(11-22)-oriented Ba3SrBi8Au4 surface (P3m1) by ML-r2SCAN+rVV10 → WF 3.78 eV
CaMg2Ni9 (R-3m), Ca–Mg antisite pair, charge: 0 by ML-r2SCAN → antisite pair formation energy (nearby sites) 0.49 eV
InZn (Pm-3m) by ML-r2SCAN → room-temperature resistivity 8.7 micro-ohm cm
hexagonal InGaO3(10-12) on cubic GaSb(110) by ML-r2SCAN+rVV10 (remark: this method failed a lab check) → work of separation per unit area 1.04 J m⁻²
graphite/single-layer BiOI by ML-r2SCAN+rVV10 → unrelaxed separation energy per unit area 0.26 J m⁻²
CeGdCu2O2As2 (P4mm) by ML-r2SCAN → estimated band gap Eg 0.00 eV
Cu6TaNbSe8 (F-43m), Ti_Nb, in the growth that favours it most by ML-r2SCAN with HSE06 band edges (remark: further charges may be stable) → midgap formation energy -0.30 eV
RbBa5Ca3TlCdTe11 (P1) by ML-r2SCAN and r2SCAN+rVV10 → ion-clamped dielectric constant 6.76
Pm-3m TmAu(100) on R-3c Al2O3(01-12) by ML-r2SCAN+rVV10 (remark: this method failed a lab check) → work of separation per unit area 2.06 J m⁻²
Ni8FeSi2 (C2/m) by ML-r2SCAN → plasma frequency ωp 3.56 eV
TiGeO4 (Cmcm) by ML-r2SCAN+U and HSE06 → static dielectric constant ε0 28.1
(310)-oriented Zn2MoO5 surface (Pnnm) by ML-r2SCAN → E_vac − E_VBM 7.07 eV
Si0.9Al0.1O1.95 on an InGaAs2 substrate by ML-r2SCAN with hybrid band edges (remark: a learned potential made the glass; this method failed a lab check) → conduction-edge offset (Si0.9Al0.1O1.95 relative to InGaAs2) 4.66 eV
stack with a mixed oxide of lutetium (75%) and radium (25%) between amorphous SiO2 and amorphous HfO2 by ML-r2SCAN (remark: a learned potential made the glass; this method failed a lab check; the HfO2 is largely crystalline) → threshold voltage shift ΔVth -0.492 V
TiFeO3 (P21/m), at 300 K by ML-r2SCAN+U → κL (isotopically pure) 8.5 W/m-K
Ge5H13N3Al4S (P-1) by ML-r2SCAN+rVV10 → valence-band hole effective mass 2.07 m_e